ML-r2SCAN predicts that SmIn8B2Rh2C2 [P4/mmm] has a bulk modulus of 108 GPa.